Surrogate-model predictions

We ran estimated HSE06 on the As_O-Be_i pair in α-Al2O3 and found that its pair binding energy for a Fermi level at mid-gap is 1.98 eV.
When a Li interstitial beside Be replacing a Hf atom in monoclinic HfO2 is calculated with ML-predicted HSE06, the binding energy of the complex formed via Be_Hf(0) + Li_i(+1) → Be_Hf–Li_i(+1) is 1.31 eV.